ML estimates for materials that may not exist.

With ML-r2SCAN, we obtain for Ir3Pd3Al8 (Immm) a width of hyperbolic range of 0.000 eV.
With ML-r2SCAN+rVV10, we obtain for SrCaNiTe₃ (#111) a highest plasma frequency of 2.08 eV.
Calculations on ZnCoS₂ (#122) with ML-r2SCAN yield a Young's modulus of 89 GPa.
Calculations on NaSr₂Tl₇Cd₂Br₁₆ (#2) with ML-r2SCAN+rVV10 shifted to the HSE06 gap yield a Abbe number of 18.3.
With ML-r2SCAN, we obtain for MnCu₃Re₃Pt₃ (#139) an interband ε2 (1.5 eV) of 40.4.
With ML-r2SCAN+rVV10, we obtain for NaAgMnTe₂ (#156) a hole mass (along c) of 2.54 m_e.
With ML-r2SCAN, we obtain for Sc₂FeBa (#123) a wavelength (dip in reflectance) of 512 nm.
With ML-r2SCAN shifted to the HSE06 gap, we obtain for GaCrS3 (C2/c) an onset of direct absorption at 10 per μm of 2.65 eV.